V(CO$_{3}$)$_{2}$ (vanadium(IV) carbonate) (P2$_{1}$/c, no. 14) by ML-r2SCAN+U => hole mass 4.6 m_0
Ba$_{2}$Bi$_{2}$TeS$_{3}$F$_{2}$ (Ima2, no. 46), (310) surface plane, from the bulk band edges by ML-HSE06 => IP 4.76 eV
CsAsSe$_{2}$ (P2$_{1}$/m, no. 11), v$_\text{Cs}$ by ML-HSE06 (remark: further charges may be stable) => acceptor ionization energy (0/-) 0.35 eV
Hf3Ir2Mn4Zn (P4mm) by ML-r²SCAN => E$_{f}$ -0.44 eV atom⁻¹
MgCd$_{2}$Se$_{2}$S (Cmc2$_{1}$, no. 36), Ge$_\text{Mg}$ by ML-HSE06 (remark: further charges may be stable) => ε(+/0) − E$_{v}$ 1.37 eV
amorphous ZrLaHfO$_{x}$ (Zr:La:Hf = 44:39:17) by ML-r2SCAN+rVV10 (remark: a learned potential made the glass) => mass density 6.43 g/cm³
AgZn (Pm$\bar{3}$m, no. 221), (110) surface plane by ML-r²SCAN => γ$_{surf}$ 1.01 J/m²
EuC$_{2}$O$_{2}$N$_{2}$ (R3c, no. 161) by ML-r²SCAN => κ$_{L}$ (avg., isotopically pure, 300 K, r2SCAN-BTE) 1.59 W/m·K
ZnIn$_{4}$Sb$_{4}$S (Cm, no. 8) by ML-r2SCAN+rVV10 => bulk elastic modulus 48.2 GPa
single-layer α-In$_{2}$Se$_{3}$ (octahedral In down)/Co(10$\bar{1}$0) by ML-r2SCAN+rVV10 => work per unit area to rigidly separate the interface 3.11 J/m²
ZnBe$_{7}$O$_{8}$ (P3m1, no. 156) by ML-DD-r2SCANH with spin-orbit coupling => predicted band gap E$_{g}$ 8.92 eV
Zr$_{30}$In$_{4}$BCAu$_{18}$ (P31m, no. 157) by ML-r²SCAN => predicted band gap E$_{g}$ 0.00 eV
Y$_{4}$PtTeS$_{2}$ (P2/m, no. 10) by ML-r²SCAN => plasma energy ħω_p (r2SCAN) 2.78 eV
monolayer arsenene on IrO2(110) by ML-r2SCAN+rVV10 => work per unit area to rigidly separate the interface 2.10 J/m²
amorphous Nb52Zr48 oxide by ML-r2SCAN+rVV10 (remark: a learned potential made the glass) => mass density 4.96 g/cm³
ZrAl4Te11Pd2Au4 (P-1), temperature: 300 by ML-r²SCAN => κ$_{L}$ (avg., isotopically pure, 300 K, r2SCAN-BTE) 0.48 W/m·K